ML-r2SCAN+U gives Ba2Zr6O13 (C2/m) (remark: without LO-TO splitting) a highest optical phonon frequency at Γ of 766 cm-1.

ML-r2SCAN+rVV10 predicts that the indium aluminum antimonide InAl2Sb3 (Cc) (remark: without LO-TO splitting) has a highest optical phonon frequency at Γ of 324 cm-1.

ML-r²SCAN predicts that CaGd6Mg2Ni3O18 (P2_1/c) (remark: without LO-TO splitting) has a highest optical phonon frequency at Γ of 681 cm-1.

ML-r²SCAN gives Ho(SO3)F (P63/mmc) (remark: without LO-TO splitting) a highest optical phonon frequency at Γ of 1117 cm-1.

ML-r2SCAN+rVV10 gives the lanthanum silver telluride LaAg8Te6 (R-3) (remark: without LO-TO splitting) a highest optical phonon frequency at Γ of 164 cm-1.

ML-r2SCAN+U predicts that the strontium copper oxide SrCu2O5 (Pmmn) (remark: without LO-TO splitting) has a highest optical phonon frequency at Γ of 968 cm-1.

ML-r2SCAN+rVV10 predicts that Ba3Li4HfScAsSe7 (P-1) (remark: without LO-TO splitting) has a highest optical phonon frequency at Γ of 394 cm-1.

ML-r²SCAN predicts that the vanadium manganese boride VMnB3 (Cmcm) (remark: without LO-TO splitting) has a highest optical phonon frequency at Γ of 894 cm-1.

ML-HSE06 gives the tantalum aluminum oxide TaAlO4 (Fmm2) (remark: without LO-TO splitting) a highest optical phonon frequency at Γ of 905 cm-1.

ML-r²SCAN predicts that ScInN (P4/nmm) (remark: without LO-TO splitting) has a highest optical phonon frequency at Γ of 608 cm-1.

ML-r2SCAN+rVV10 gives LiHgSI (I41/a) (remark: without LO-TO splitting) a highest optical phonon frequency at Γ of 397 cm-1.

ML-r²SCAN predicts that ZnGa4P4S (R3m) (remark: without LO-TO splitting) has a highest optical phonon frequency at Γ of 406 cm-1.

ML-r2SCAN+rVV10 predicts that Cs4Te3S3 (P2_1/m) (remark: without LO-TO splitting) has a highest optical phonon frequency at Γ of 392 cm-1.

ML-r²SCAN predicts that Ba3InGaTeO5 (Pccm) (remark: without LO-TO splitting) has a highest optical phonon frequency at Γ of 691 cm-1.

ML-r2SCAN+U gives SnTe2H8 (Cm) (remark: without LO-TO splitting) a highest optical phonon frequency at Γ of 2981 cm-1.

ML-r2SCAN+rVV10 predicts that the mercury zinc sulfide HgZnS2 (R3m) (remark: without LO-TO splitting) has a highest optical phonon frequency at Γ of 316 cm-1.

ML-r²SCAN predicts that LaSn3NbW3O16 (P1) (remark: without LO-TO splitting) has a highest optical phonon frequency at Γ of 957 cm-1.

ML-r2SCAN0 predicts that Mg3Sc4Al12Zn9O36 (P-1) (remark: without LO-TO splitting) has a highest optical phonon frequency at Γ of 787 cm-1.

ML-r²SCAN predicts that the sodium iron hydride Na3FeH6 (P2_1/c) (remark: without LO-TO splitting) has a highest optical phonon frequency at Γ of 1771 cm-1.

ML-r2SCAN+U predicts that TiW(PO4)3 (R3c) (remark: without LO-TO splitting) has a highest optical phonon frequency at Γ of 1271 cm-1.

ML-HSEsol gives KNaSb2O6 (R-3) (remark: without LO-TO splitting) a highest optical phonon frequency at Γ of 691 cm-1.

ML-r2SCAN+U+rVV10 gives Ti2V2Ge3Sb2I4O11 (Cmce) (remark: without LO-TO splitting) a highest optical phonon frequency at Γ of 861 cm-1.

ML-r²SCAN gives the calcium indium phosphide Ca3InP3 (Cmce) (remark: without LO-TO splitting) a highest optical phonon frequency at Γ of 334 cm-1.

ML-r2SCAN+rVV10 predicts that HfAl intermetallic (Cmcm) (remark: without LO-TO splitting) has a highest optical phonon frequency at Γ of 411 cm-1.